{"compound": "lead tungsten gold chloride (PbW10Au5Cl2)", "space_group": "Pmmn", "method": "ML-DFT (r2SCAN)", "bulk elastic modulus [GPa]": 88}
{"compound": "a-Zr25.9Hf5.2Ba3.4O65.5", "method": "ML-r2SCAN with HSE06's shift", "remark": "a learned potential made the glass; this method failed a lab check", "predicted Tauc gap [eV]": 5.19}
{"compound": "ErZn12–Si(110) interface, with Zr segregation", "method": "ML-DFT (r2SCAN)", "interfacial energy [J m-2]": 0.52}
{"compound": "rubidium rhodium iridium fluoride (Rb12RhIr3F28)", "space_group": "Immm", "method": "ML-DFT (r2SCAN)", "shear modulus [GPa]": 11.3}
{"compound": "4H SiC(0001)B/WS2(0001)", "method": "ML-r2SCAN+rVV10 with HSE06 band edges", "valence band offset ΔEv (positive if lower in the substrate) [eV]": -0.05}
{"compound": "sodium thulium molybdenum oxide (NaTmMo2O8)", "space_group": "P4/nnc", "method": "ML-DFT (r2SCAN)", "optical dielectric constant": 3.68}
{"compound": "Ca2SbIn5", "space_group": "Cmcm", "method": "ML-DFT (r2SCAN)", "ΔEf [eV atom⁻¹]": -0.46}
{"compound": "C6H8N2O4S", "space_group": "P21/m", "method": "ML-DFT (r2SCAN)", "ΔEf [eV atom⁻¹]": -0.44}
{"compound": "RaNiPoO6", "space_group": "P312", "method": "ML-DFT (r2SCAN)", "effective mass of electrons [m_e]": 2.42}
{"compound": "Rb2Rh2US6", "space_group": "C2/m", "method": "ML-hybrid DFT (HSE06)", "optical dielectric constant": 6.13}
{"compound": "Cd in Pt at 600 K", "method": "ML-DFT (r2SCAN)", "grain-boundary segregation free energy ΔG_seg [eV]": -0.20}
{"compound": "yttrium tantalum germanide (YTaGe)", "space_group": "I4/mmm", "system": "paired Ge-on-Y and Y-on-Ge antisites, charge: 0", "method": "ML-DFT (r2SCAN)", "formation energy of a pair of neighbouring anti-site defects [eV]": 4.81}
{"compound": "SrCu2GeSe4", "space_group": "I222", "method": "ML-r2SCAN+rVV10", "bulk elastic modulus [GPa]": 40.1}
{"compound": "BiInSe3", "space_group": "R3m", "system": "Ga on In's site", "method": "ML-r2SCAN+rVV10 with HSE06 band edges", "remark": "further charges may be stable", "charge-state transition level (0/-1) referenced to the VBM [eV]": 1.40}
{"compound": "Ba4Dy3Ag3PtSe12", "space_group": "Pca21", "method": "ML-optB86b-vdW", "remark": "4f levels left out", "predicted electronic band gap [eV]": 0.24}
{"compound": "nickel rhodium oxide (NiRh2O4)", "space_group": "Imma", "method": "ML-r2SCAN+U", "predicted electronic band gap [eV]": 0.55}
{"compound": "CoAsTe", "space_group": "P21/c", "method": "ML-r2SCAN, quasi-harmonic to first order", "αV/3 at 300 K (r2SCAN) [×10⁻⁶ K⁻¹]": 9.9}
{"compound": "In0.8125Ga0.1875As/In0.6875Al0.125Ga0.1875As on InP(001)", "method": "ML-HSE06 with spin–orbit coupling", "remark": "this method failed a lab check", "valence band offset ΔEv (positive if lower in the second layer) [eV]": 0.11}
{"compound": "HfPd5Te2", "space_group": "I4/mmm", "system": "(112) surface", "method": "ML-RPBE", "hydrogen adsorption energy calculated with the RPBE functional [eV]": -0.16}
{"compound": "calcium nickel hydride (Ca7Ni20H23)", "space_group": "Cmmm", "system": "(151) facet", "method": "ML-DFT-PBEsol", "E_surf [J m-2]": 1.38}
{"compound": "P42/mnm MgH2(100) on R-3m CsICl2(12-32)", "method": "ML-r2SCAN+rVV10 with HSE06 band edges", "valence band offset ΔEv (positive if lower in the substrate) [eV]": -0.22}
{"compound": "titanium cobalt boride (TiCoB4)", "space_group": "Pccm", "method": "ML-r2SCAN, quasi-harmonic to first order", "αV/3 at 300 K (r2SCAN) [×10⁻⁶ K⁻¹]": 6.6}
{"compound": "Li5Ta24Se49", "space_group": "P3m1", "system": "(10-12) surface", "method": "ML-r2SCAN+rVV10", "E_surf [J m-2]": 0.51}
{"compound": "barium titanium oxide (Ba2TiO4)", "space_group": "Imma", "system": "(110) facet", "method": "ML-DFT (r2SCAN)", "IP [eV]": 4.05}
{"compound": "Cs4LiCoSn2Sb5", "space_group": "R3m", "method": "ML-r2SCAN+rVV10", "ΔEf [eV atom⁻¹]": -0.40}
{"compound": "interface of Cd0.5625Mg0.4375Se0.6875Te0.3125 with Hg0.3125Zn0.6875Se0.1875Te0.8125 on a (110) InP substrate", "method": "ML-HSE06 with spin–orbit coupling", "remark": "this method failed a lab check", "conduction band offset ΔEc (positive if lower in the first layer) [eV]": 0.03}
{"compound": "rhodium bismuth telluride (Rh3Bi2Te2)", "space_group": "C2/m", "method": "ML-r2SCAN+rVV10", "predicted electronic band gap [eV]": 0.00}
{"compound": "MgZrSn2", "space_group": "P4/mmm", "system": "(110) surface", "method": "ML-DFT (r2SCAN)", "electron work function [eV]": 3.93}
{"compound": "Ca in hcp Co at 400 K", "method": "ML-DFT (r2SCAN)", "grain-boundary segregation free energy ΔG_seg [eV]": -1.40}
{"compound": "a-Te20.1B12Zr3.2O64.7", "method": "ML-r2SCAN with HSE06's shift", "remark": "a learned potential made the glass; this method failed a lab check", "predicted Tauc gap [eV]": 3.76}
{"compound": "Mo-Fe-Ni compound MoFeNi6", "space_group": "P4/mmm", "method": "ML-DFT (r2SCAN)", "plasma frequency [eV]": 2.67}
{"compound": "scandium niobium fluoride (ScNbF7)", "space_group": "Imma", "method": "ML-r2SCAN+rVV10", "hole effective mass mp* [m_e]": 13.9}